Machine-learning estimates, not calculations

4H-SiC, Cr at an interstitial site adjacent to Sc on the Si sublattice by ML-predicted HSE06 => binding energy (positive if they attract) (Sc_Si(-1) + Cr_i(+2) → Sc_Si–Cr_i(+1)) 1.67 eV
o-HfO2 (Pca21), Lu on Hf's site next to Si on O's site by ML-predicted HSE06 => energy lowering upon pairing, Lu_Hf(-1) + Si_O(+2) → Lu_Hf–Si_O(+1) 0.7 eV
β-Ga2O3, interstitially diffusing Co in the +2 charge state by surrogate HSE06 => activation energy for migration 0.33 eV
diamond cubic Si (Fd-3m), Cl atom occupying a Si site paired with a Cr atom occupying a Si site by estimated HSE06 => binding energy (positive if they attract) (Cl_Si(+1) + Cr_Si(0) → Cl_Si–Cr_Si(+1)) 1.5 eV